Machine-learning estimates for real and hypothetical materials:

formula	method	remark	hole barrier from the first layer into the second [eV]
junction between BiGaO$_3$ and AgNbO$_3$ (substrate: SrTiO$_3$(001))	an ML model of a dielectric-dependent hybrid with spin–orbit coupling	this method failed a lab check	-0.01
junction between SrSnO$_3$ and La$_x$Y$_{1-x}$InO$_3$ (x = 0.5) (substrate: LaScO$_3$(001))	an ML model of a dielectric-dependent hybrid with spin–orbit coupling	this method failed a lab check	-0.77
KTa0.25Sb0.75O3/CaTiO3 on KTa0.25Sb0.75O3(001)	an ML model of a dielectric-dependent hybrid with spin–orbit coupling	this method failed a lab check	-0.69
junction between SrHfO$_3$ and PbHf$_x$Ge$_{1-x}$O$_3$ (x = 0.5) (substrate: LaInO$_3$(001))	an ML model of a dielectric-dependent hybrid with spin–orbit coupling	this method failed a lab check	-1.16
junction between Sr$_x$Pb$_{1-x}$SnO$_3$ (x = 0.5) and CaZrO$_3$ (substrate: LaScO$_3$(001))	an ML model of a dielectric-dependent hybrid with spin–orbit coupling	this method failed a lab check	0.92
junction between β-(In$_x$Ga$_{1-x}$)$_2$O$_3$ (x = 0.25) and β-AlIn$_x$Ga$_{1-x}$O$_3$ (x = 0.5) (substrate: β-Al$_{1.5}$Ga$_{0.5}$O$_3$(001))	an ML model of a dielectric-dependent hybrid with spin–orbit coupling	this method failed a lab check	0.10
junction between KTaO$_3$ and K$_x$Ag$_{1-x}$SbO$_3$ (x = 0.5) (substrate: SrTiO$_3$(001))	an ML model of a dielectric-dependent hybrid with spin–orbit coupling	this method failed a lab check	-0.74
junction between KTa$_x$Nb$_{1-x}$O$_3$ (x = 0.75) and PbSn$_x$Ti$_{1-x}$O$_3$ (x = 0.5) (substrate: AgTa$_{0.25}$Sb$_{0.75}$O$_3$(001))	an ML model of a dielectric-dependent hybrid with spin–orbit coupling	this method failed a lab check	-1.01
junction between β-(Al$_x$Ga$_{1-x}$)$_2$O$_3$ (x = 0.375) and β-Al$_{1.5}$In$_{0.25}$Ga$_{0.25}$O$_3$ (substrate: β-AlIn$_{0.25}$Ga$_{0.75}$O$_3$($\bar{2}$01))	an ML model of a dielectric-dependent hybrid with spin–orbit coupling	this method failed a lab check	0.05
junction between β-(Al$_x$Ga$_{1-x}$)$_2$O$_3$ (x = 0.625) and β-Ga$_2$O$_3$ (substrate: β-Ga$_2$O$_3$(001))	an ML model of a dielectric-dependent hybrid with spin–orbit coupling	this method failed a lab check	-0.18
junction between BaZr$_x$Ti$_{1-x}$O$_3$ (x = 0.5) and PbSnO$_3$ (substrate: BiLuO$_3$(001))	an ML model of a dielectric-dependent hybrid with spin–orbit coupling	this method failed a lab check	-0.44
junction between KTaO$_3$ and YLuO$_3$ (substrate: KTa$_{0.5}$Sb$_{0.5}$O$_3$(001))	an ML model of a dielectric-dependent hybrid with spin–orbit coupling	this method failed a lab check	-0.40